Learned estimates of DFT results (not simulated directly).

Calculations on the barium titanium nitride Ba7TiN6 (Ibam) with ML-r2SCAN yield an electron band mass of 0.64 m₀.

Calculations on the strontium niobium phosphide SrNb2P4 (P2_1) with ML-HSE06 (remark: without LO-TO splitting) yield a maximum zone-center phonon frequency (no LO-TO splitting) of 453 cm^-1.

Calculations on melt-quenched amorphous gallium-arsenic-tellurium-sulfur (5 at.% Ga, 17 at.% As, 62 at.% Te and 16 at.% S) with an ML model of a learned potential yield a mass density (ρ) of 5.15 g/cm³.

With ML-r2SCAN, we obtain for Zn3GaO3N (P3m1) an estimated band gap of 1.17 eV.

With ML-r2SCAN, we obtain for UH9C10N3O10 (P-1) (remark: without LO-TO splitting) a maximum zone-center phonon frequency (no LO-TO splitting) of 3619 cm^-1.

With ML-r2SCAN+rVV10, we obtain for melt-quenched amorphous arsenic-tellurium-selenium (26 at.% As, 48 at.% Te and 26 at.% Se) (remark: a learned potential made the glass) an E-modulus of 17.3 GPa.

With ML-r2SCANh, we obtain for Dy3O4F (R-3m) a static relative permittivity of 18.1.

Calculations on a N atom occupying an O lattice site (NO) in Ge(SeO3)2 (P2_1/c) with ML-HSE06 (remark: further charges may be stable) yield a (0/-) defect level above the top of the valence band of 2.53 eV.

With ML-HSE06, we obtain for RbLiSO4 (P6_3) an estimated band gap of 7.22 eV.

With ML-r2SCAN, we obtain for melt-quenched amorphous silver-yttrium-selenium (39 at.% Ag, 31 at.% Y and 30 at.% Se) (remark: a learned potential made the glass) a static k value of 19.4.

Calculations on intermetallic Sc3Co8Al (R3m) with ML-r2SCAN yield a bare plasma frequency ω_pl of 3.02 eV.

Calculations on melt-quenched amorphous silicon-arsenic-tellurium (5 at.% Si, 15 at.% As and 80 at.% Te) with ML-r2SCAN+D3 (remark: a learned potential made the glass) yield an estimated band gap excluding tail states of 0.94 eV.

With ML-r2SCAN, we obtain for Sb in dilute solid solution in Cu a solution energy E_sol (elemental solute reference) of 0.85 eV.

With ML-HSE06, we obtain for Tl2TeI2Cl4 (I4/m) an estimated band gap of 2.55 eV.

With ML-r2SCAN, we obtain for Ba3NiRu2O9 (C2/m) a modulus of rigidity (G) of 67 GPa.

With ML-r2SCAN+rVV10, we obtain for YFeO2 (C2/m) a heat of formation of -2.59 eV/atom.

With ML-r2SCAN, we obtain for Zr3Ga2 on an AlGaN2(000-1) substrate an areal energy density of the interface of -0.26 J/m2.

Calculations on a stack of two Cu2I monolayers with ML-r2SCAN+rVV10 (remark: this method failed a lab check) yield a W_sep of 0.290 J/m2.

Calculations on the (11-1) face of intermetallic Zn5Ni6Rh4 (P-1) with ML-r2SCAN yield a surface energy of 1.85 J/m2.

Calculations on AlP0.8125Sb0.1875/Si0.9375Ge0.0625 on InP(001) with ML-HSE06 + spin-orbit coupling (remark: this method failed a lab check) yield a conduction band offset (Si0.9375Ge0.0625 relative to AlP0.8125Sb0.1875) of -0.40 eV.

Calculations on melt-quenched amorphous silicon-antimony-selenium-sulfur (11 at.% Si, 23 at.% Sb, 19 at.% Se and 47 at.% S) with ML-r2SCAN+D3 (remark: a learned potential made the glass) yield a formation energy per atom (ΔE_f) of -0.33 eV/atom.

Calculations on intermetallic SrNi4Ag2 (P4_2/mnm) with ML-r2SCAN yield a bare plasma frequency ω_pl of 3.51 eV.

With ML-r2SCAN, we obtain for Al in dilute solid solution in Pt (P6/mmm) a solution energy E_sol (elemental solute reference) of -2.94 eV.

With ML-r2SCAN, we obtain for intermetallic GdErZr2Cu2 (Cmcm) (remark: without LO-TO splitting) a maximum zone-center phonon frequency (no LO-TO splitting) of 193 cm^-1.